ML estimates for known or invented materials.

orthorhombic GaLa3Se2 (Immm), Ga_La + La_Ga antisite pair, charge: 0 by ML-r2SCAN+rVV10 => formation energy of a close antisite pair 5.53 eV
R-3m KLaO2(10-14) on P42/mmc PtS(110) by ML-r2SCAN+rVV10 (remark: this method failed a lab check) => W_sep 1.02 J/m^2
Ca2Y4TeSe3S4 (P1) by ML-r2SCAN+rVV10 (remark: without LO-TO splitting) => highest Γ-point phonon frequency 295 cm⁻¹
(211) orthorhombic BaNOSc surface (Pmmn) by ML-r2SCAN meta-GGA => surface energy per unit area 0.92 J/m^2
triclinic Ac3O6Tm (P1) by ML-r2SCAN meta-GGA (remark: 4f levels left out) => predicted bandgap energy 3.72 eV
Li2CeSe3 (C2/m), Se vacancy by ML-r2SCAN+rVV10 with HSE06 band edges (remark: further charges may be stable) => transition level ε(0/1-) measured from the VBM 1.76 eV
monoclinic GeLi2O4Zn (Pc) by ML-r2SCAN+rVV10 (remark: without LO-TO splitting) => highest Γ-point phonon frequency 755 cm⁻¹
junction between In0.125Al0.875N and In0.1875Al0.8125N, pseudomorphic on In0.3125Al0.6875N(0001) by ML-HSE06 + spin-orbit coupling (remark: this method failed a lab check) => valence-band edge of In0.125Al0.875N above that of In0.1875Al0.8125N -0.07 eV
Li4TiO4 (Cmcm), Ti on Li's site by ML-r2SCAN with HSE06 band edges (remark: further charges may be stable) => transition level ε(1+/0) measured from the VBM 4.94 eV
ScTi3O6 (Ia-3) by ML-r2SCAN meta-GGA => bulk modulus K 198 GPa
Pd/diamond(110) stack by ML-r2SCAN meta-GGA => interfacial energy per unit area (γ_int) 3.78 J/m^2
rhombohedral AsCdCs4Sb (R3m), lanthanum on the cesium site by ML-r2SCAN with HSE06 band edges (remark: further charges may be stable) => transition level ε(0/1-) measured from the VBM 1.39 eV
(100) tetragonal BaSb2Te4 surface (I-42d) by ML-r2SCAN meta-GGA => ionisation energy 4.84 eV
hexagonal CaFeMg7O12S (P63/mmc) by ML-r2SCAN+U => predicted bandgap energy 2.22 eV
orthorhombic CsO4Tc (Pnma) by ML-r2SCAN meta-GGA => effective hole mass 14.1 m0
(3-11) triclinic CdGeK16Se32Sn7Zn7 surface (P-1) by ML-r2SCAN+rVV10 => surface energy per unit area 0.37 J/m^2